Neural-network predictions (not first-principles results).

Calculations on a Co-on-Cd substitution (Co(Cd)) in Ag2CdSnSeS3 (space group #8) (in the growth that favours it most) with ML-r²SCAN+rVV10 with HSE06 band edges (remark: further charges may be stable) yield an E_form at the VBM (q = -1) of 1.78 eV.